the orthorhombic BaPd(111)/tetragonal CuGaS2(110) contact was studied in ML-r²SCAN+rVV10 with HSE06 band edges (remark: this method failed a lab check), where its barrier height Φ_Bp equals 1.23 eV. I4/mmm TiGa3(001) on P4/nmm PrSF(001) was studied in ML-r²SCAN+rVV10 with HSE06 band edges (remark: this method failed a lab check; 4f levels left out), where its barrier height Φ_Bp equals 2.28 eV. the hexagonal Zr3Al3C5(0001)/monoclinic Bi2Se3O10(11-1) contact was studied in ML-r²SCAN+rVV10 with HSE06 band edges (remark: this method failed a lab check), where its barrier height Φ_Bp equals 3.53 eV. Within ML-r²SCAN+rVV10 with HSE06 band edges, the tetragonal NbIr(100)/rhombohedral Bi2Te2Se(0001) contact (remark: this method failed a lab check) is found to have a barrier height Φ_Bp of 0.78 eV. the hexagonal PtSb(10-11)/orthorhombic Ag2SO4(011) contact was studied in ML-r²SCAN+rVV10 with HSE06 band edges (remark: this method failed a lab check), where its barrier height Φ_Bp equals 1.61 eV. Within ML-r²SCAN+rVV10 with HSE06 band edges, Fd-3m YRh2(111) on I-42d MgGeAs2(101), fit 3 (remark: this method failed a lab check) is found to have a barrier height Φ_Bp of 0.89 eV. the hexagonal Sr(0001)/SiO2(100) [P41212] contact was studied in ML-r²SCAN+rVV10 with HSE06 band edges (remark: this method failed a lab check), where its barrier height Φ_Bp equals 5.59 eV. the cubic TbTe(100)/orthorhombic CoAsS(010) contact was studied in ML-r²SCAN+rVV10 with HSE06 band edges (remark: this method failed a lab check; 4f levels left out), where its barrier height Φ_Bp equals 1.08 eV. the orthorhombic W2C(010)/cubic BP(110) contact was studied in ML-r²SCAN+rVV10 with HSE06 band edges (remark: this method failed a lab check), where its barrier height Φ_Bp equals 0.68 eV. Within ML-r²SCAN+rVV10 with HSE06 band edges, the tetragonal IrO2(101)/tetragonal SrHCl(001) contact (remark: this method failed a lab check) is found to have a barrier height Φ_Bp of 2.10 eV. Within ML-r²SCAN+rVV10 with HSE06 band edges, the cubic HoAs(100)/tetragonal AgGaS2(110) contact (remark: this method failed a lab check; 4f levels left out) is found to have a barrier height Φ_Bp of 1.39 eV. the W(100) [Pm-3n]/orthorhombic CdP2(100) contact was studied in ML-r²SCAN+rVV10 with HSE06 band edges (remark: this method failed a lab check), where its barrier height Φ_Bp equals 1.12 eV.